Note: every value here is a machine-learned estimate of the named method's result; none was calculated or measured. Some random noise has been added.

The relaxed work of adhesion obtained with ML-predicted r2SCAN for baddeleyite-type hafnium oxide (111) covered first with 5.5e14 atoms/cm² of hydrogen and then with hafnium (0001) (remark: not checked against measurements) is 1.41 J/m^2.
Next is tantalum disilicide (112̄1) coated with gold (111), with carbon impurities at 6.1e14 cm⁻² at the boundary (remark: not checked against measurements), where ML-predicted r2SCAN puts the relaxed work of separation (cost per unit area of detaching the film, with the impurity on the more favourable face) at about 1.5 J/m^2.
The ML-predicted r2SCAN+rVV10 prediction for the interfacial work of separation (both surfaces relaxed, impurity retained by the one that binds it more strongly) of a layer of titanium nitride (001) on a substrate of C49-type titanium disilicide (001) with 1.2e15 atoms/cm² of titanium sandwiched between them (remark: this method has passed no lab check, and failed one on pairs that react) is 3.60 J/m^2.
What does ML-predicted r2SCAN give for the relaxed work of separation (impurity left on the energetically preferred surface) of copper (111) on Ti-terminated Ti₂SC (0001) with oxygen at 0.67 monolayer coverage where the two meet (remark: not checked against measurements)? 0.79 J/m^2.
When the Na interstitial paired with a Br substitutional on O in anatase TiO<sub>2</sub> is treated with ML-predicted HSE06, the pairing energy (isolated defects minus complex) for neutral pair from neutral constituents is 0.10 eV.
For the Pd_i defect at the interface between lutetium and SiGe (001) (remark: an idealized interface), ML-predicted r2SCAN gives the minimum segregation energy (interface minus semiconductor interior, at the most favourable site) as about -2.0 eV.
Result for the a-Y₀.₆B₀.₄O₁.₅/silicon (001) interface with a single zinc atom replacing Si (remark: an idealized interface; a learned potential made the glass), ML-predicted r2SCAN level, segregation energy per dopant atom: 0.1 eV.
The entry for a H-on-P substitution adjacent to a N interstitial defect in ZB indium phosphide records the ML-predicted HSE06 E_bind for neutral defects (isolated defects minus complex) as 3.61 eV.
Checked the ML-predicted r2SCAN+rVV10 relaxed work of adhesion for a film of tin (100) on PdCoO₂ (011̄2) with silicon at an areal density of 11.6 nm^-2 at the interface (remark: this method has passed no lab check, and failed one on pairs that react) and got 1.1 J/m^2.
For the interfacial segregation energy (energy at the preferred interface site, taking the semiconductor interior as zero) of a substitutional sulfur atom at the silicon (111) face beneath a layer of Pt₂Sn₃ (remark: an idealized interface), ML-predicted r2SCAN yields about -1.5 eV.
For the binding energy (positive if they attract) (between neutral defects) for Bi on Ge's site next to interstitial H in zinc-blende SiGe (F-43m, an ordered alloy), the ML-predicted HSE06 value is about 0.5 eV.
What does ML-predicted r2SCAN give for the relaxed work of separation of an overlayer of gold (001) on vanadium nitride (110) with manganese at 11.3 atoms per nm² at the buried interface (remark: not checked against measurements)? 3.16 J/m^2.
The pair binding energy (neutral defects, positive if bound) for the complex formed by a vanadium interstitial and a Mo interstitial in ZrSiO4 (I4_1/amd, tetragonal), according to ML-predicted HSE06, is about 1.0 eV.
